Output of a DFT surrogate for known or invented materials (not simulated directly).

ML-r2SCAN meta-GGA gives Y2WZn3 in Fmmm a L* value of 78.
ML-r2SCAN meta-GGA predicts that K4La4ScZnCr6 in P4/mmm has a L* value of 74.